A fitted model's guesses for materials that may not exist

Calculations on In13Zn11N12 in P1 with ML-r²SCAN yield an estimated Eg of 0.00 eV.
Calculations on Rh(Bi) in bismuth oxide in Pbcn with ML-r2SCAN with HSE06 band edges (remark: further charges may be stable) yield a charge-state transition level (0/-) referenced to the VBM of 2.01 eV.
Calculations on YPd4Zn2Hf in P4/mmm with ML-r²SCAN yield a shear modulus of elasticity of 29.4 GPa.
Calculations on the (110) surface of Pt4RhSnGe2 in Cmc21 with ML-r²SCAN yield a surface energy γ of 1.27 J/m2.
Calculations on a neutral Li vacancy in Li2ThTe3 in Fddd (Li-rich) with ML-r²SCAN yield a defect formation enthalpy ΔHf of 2.53 eV.
With ML-r2SCAN+rVV10 with HSE06 band edges, we obtain for rhombohedral Al2O3(01-12) covered by cubic TiN(100) (remark: this method failed a lab check) an n-type Schottky barrier height of 3.37 eV.
With ML-r²SCAN, we obtain for a (10-12)-oriented HfZr4Pt surface in P63/mmc a workfunction of 3.60 eV.
With ML-r²SCAN, we obtain for a (001)-oriented NpTl6BiTe4 surface in P1 a surface energy γ of 0.17 J/m2.